Machine-learned estimates follow: all values approximate what the named method would give, and none is a calculation or measurement. Some random noise has been added.

For the defect in diamond cubic Si (Fd-3m) made by adding a single nickel interstitial to the As4V cluster (remark: all defects neutral), the incremental interstitial binding energy at the ML-estimated DFT-HSE06 level of theory is 2.4 eV.
Result for silicon-site phosphorus neighboring germanium-site zirconium in zinc blende Si₀.₅Ge₀.₅ (ordered alloy), ML-estimated DFT-HSE06 level, E_bind for neutral defects (positive = bound): 1.39 eV.
In ML-estimated DFT-HSE06, the binding energy for neutral pair from neutral constituents (positive = bound) associated with the Sc$_\text{i}$–Hf$_\text{Si}$ complex in zincblende SiGe (F-43m, ordered arrangement of the alloy atoms) is 2.0 eV.
Result for a tantalum substitutional complexed with a nickel interstitial defect in Si-I, ML-estimated DFT-HSE06 level, E_b for neutral pair from neutral constituents (positive = bound): 2.4 eV.
The predicted E_bind (neutral defects, positive means attraction) for the Nb_Ge–Ni_Ge center in zinc-blende Si0.5Ge0.5 (#216, modeled as an ordered alloy), using ML-estimated DFT-HSE06, is about 1.85 eV.
Within ML-estimated DFT-HSE06, the binding energy (positive if they attract) (between neutral defects) for Bi at a substitutional site complexed with N at a substitutional site (BiGe–NGe) in diamond-cubic germanium comes to about 1.6 eV.
In this work, the attachment energy (one extra neutral interstitial joining a neutral cluster, positive if bound) for an interstitial oxygen atom added to a complex of one vacancy and four Sb on adjoining lattice sites in silicon at the ML-estimated DFT-HSE06 level is 0.9 eV.
Applied to substitutional Ni on the Ge site complexed with S in an interstitial position in zinc-blende Si0.5Ge0.5 (ordered alloy), ML-estimated DFT-HSE06 gives the binding energy (> 0 is attractive) for neutral defects as about 1.76 eV.
For a Cd–Re defect pair (CdGe–ReGe) in zinc-blende Si0.5Ge0.5 (long-range-ordered alloy), the binding energy (positive if they attract) (between neutral defects) at the ML-estimated DFT-HSE06 level of theory is about 0.33 eV.
If you need the E_bind (positive if bound) for neutral defects for Zr on Si's site next to interstitial Nb in zinc-blende SiGe (F-43m, an ordered alloy), ML-estimated DFT-HSE06 gives 1.4 eV.
Applied to Hf on Ge's site next to Mo on Ge's site in diamond-cubic Ge (Fd-3m), ML-estimated DFT-HSE06 gives the Eb (neutral defects, > 0 is attractive) as about 1.4 eV.
For a system consisting of the vacancy-centred SbV cluster in Ge after capturing the molybdenum interstitial, the ML-estimated DFT-HSE06 interstitial trapping energy (energy before capture minus energy after, neutral charge states throughout) is 2.27 eV.
